# ML estimates for real and hypothetical materials (not calculations)

With ML-DFT-r2SCAN, we obtain for V2Ti10N13 in P4/mbm a G-modulus of 201 GPa.

With ML-r²SCAN+U, we obtain for ZnCuAs2O7 in P21/c an E_f of -1.39 eV per atom.

Calculations on TaNiPd2 in I-4 with ML-DFT-r2SCAN yield an estimated band gap Eg of 0.00 eV.

With ML-r²SCAN+rVV10, we obtain for 6H SiC(0001)A/BN(0001) [P63/mmc] (remark: this method failed a lab check) a work of separation (WoS) of 0.57 J m⁻².

With ML-r²SCAN+rVV10, we obtain for Se0.55Bi0.37Te0.08 glass (remark: a learned potential made the glass) a density (d) of 6.36 g/cm³.

With ML-DFT-r2SCAN, we obtain for the (111) face of La9Y4ScRu2 in P4/mmm an E_surf of 0.85 J m⁻².

Calculations on a film of Rh2Si on ZnO(0001) with ML-r²SCAN with HSE06 band edges (remark: this method failed a lab check) yield a Schottky barrier Φn of -0.45 eV.

Calculations on Zr3Cd2B4 in Pmma with ML-DFT-r2SCAN yield a bulk resistivity at room temperature of 24.5 uOhm cm.

With ML-r²SCAN+rVV10 with HSE06 band edges, we obtain for Mn on W's site in WMoSe4 in Cmm2 (in the growth that favours it most) (remark: further charges may be stable) a formation energy ΔEf with the Fermi level at the center of the bandgap of 1.25 eV.

Calculations on the GaP(110) [F-43m]/AlAs(111)A [F-43m] heterojunction with ML-r²SCAN+rVV10 with HSE06 band edges yield a VBM of GaP relative to AlAs of 0.11 eV.

With ML-r²SCAN, quasi-harmonic to first order, we obtain for Ag4SnAs3P14 in P-3m1 a mean linear thermal expansion coefficient at 300 K from r2SCAN of 11.4 ppm/°C.

With ML-RPBE, we obtain for the (01-18) surface of ZnAl3O5 in R-3m a RPBE adsorption energy of N of 0.67 eV.

With ML-DFT-r2SCAN, we obtain for crystalline AgIrN2 on an amorphous ZrO2 substrate, with 4.5 O/nm² at the interface (remark: a learned potential made the glass; this method failed a lab check) an effective work function of 4.97 eV.

Calculations on AsInTe in P-3m1 with ML-DFT-HSE06 yield an estimated band gap Eg of 0.09 eV.

With ML-DFT-r2SCAN, we obtain for crystalline Lu3HfN4 on amorphous ZrO2 (remark: a learned potential made the glass) a rigid work of separation of 2.86 J m⁻².

Calculations on Ti4NbMoC2N2 in Pmma with ML-DFT-r2SCAN yield a G-modulus of 170 GPa.

Calculations on the (010) face of Ag3Ga2O3(BO3) in Cmc21 with ML-r²SCAN+rVV10 yield an E_surf of 0.84 J m⁻².

With ML-DD-RSH-CAM with spin-orbit coupling, we obtain for MgHg2Se2S in Cmc21 an estimated band gap Eg of 1.60 eV.

With ML-DFT-r2SCAN, we obtain for YTi5V2Ga2Fe11 in P3 an ωp of 2.32 eV.

Calculations on CaWO4(001) (scheelite structure) covered by La(111) with ML-r²SCAN+rVV10 with HSE06 band edges yield a Schottky barrier Φn of 0.81 eV.

With ML-DFT-r2SCAN, we obtain for Ge0.68Sr0.32O1.68 glass (remark: a learned potential made the glass) a static dielectric constant ε0 of 9.5.

Calculations on lithium metasilicate (Li2SiO3) in C2/m with ML-DFT-r2SCAN (remark: without LO-TO splitting) yield a top zone-centre optical mode of 817 cm^-1.

With ML-DFT-r2SCAN, we obtain for ordered Cr3NiSe0.75S5.25 in R-3 (remark: without LO-TO splitting) a top zone-centre optical mode of 364 cm^-1.

With ML-r²SCAN+rVV10, we obtain for bilayer TiNbS4 (remark: this method failed a lab check) a reversible work of separation per unit interface area of 0.349 J m⁻².

With ML-DFT-r2SCAN, we obtain for the (011) face of Zr3SnO7 in P21/m an ionization potential (IP) of 5.61 eV.

Calculations on amorphous As60Ti40 oxide with an ML model of a learned potential yield a mass per unit volume of 3.79 g/cm³.

With ML-r²SCAN+rVV10, we obtain for LaMg3InAs4 in P21 an average electron effective mass of 0.54 m_e.

With ML-DFT-HSE06, we obtain for amorphous Sb oxynitride with 36% N (remark: a learned potential made the glass) an estimated band gap including tail states of 2.49 eV.

With ML-DFT-r2SCAN, we obtain for the (110) face of Al2GeO5 in Pnnm (from the bulk band edges) an ionization potential (IP) of 9.56 eV.

With ML-r²SCAN+rVV10 with HSE06 band edges, we obtain for PdS2 monolayer supported on TiN(110) (remark: this method failed a lab check) a Schottky barrier Φn of 0.86 eV.

With ML-r²SCAN+rVV10 on a learned potential's paths, we obtain for v_Zr migration in CsRbZrTe3 in Pbcm (ion charge: 2, path: the easiest) a migration barrier of 1.08 eV.

With ML-DFT-r2SCAN, we obtain for a neutral Hf vacancy defect in ordered Ti0.75Hf0.25P in Pm-3m (hafnium-rich environment) a defect formation enthalpy ΔHf of 2.77 eV.